crystal & functional & remark & density ρ [g cm⁻³] \\
\hline
non-crystalline SnGaInO$_x$ (Sn:Ga:In = 64:23:13) & ML-r2SCAN+rVV10 & a learned potential made the glass & 6.41 \\